Estimates for ideal, clean interfaces

We ran ML-r²SCAN+rVV10 on a hexagonal Ti2GaC(0001)/orthorhombic Cu3Sn(100) junction and found that its interfacial work of separation is 3.73 J/m^2.
We ran ML-r²SCAN+rVV10 on a triclinic Bi4O7(010)/rhombohedral TlErS2(0001) junction and found that its interfacial work of separation is 0.6 J/m^2.
When P63/mmc Sm(0001) on Fm-3m VH2(111) is calculated with ML-r²SCAN+rVV10, the interfacial work of separation is 2.27 J/m^2.
We ran ML-r²SCAN+rVV10 on a tetragonal MoSi2(001)/zircon-type ZrSiO4(110) junction (remark: this method failed a lab check: work of separation) and found that its interfacial work of separation is 1.1 J/m^2.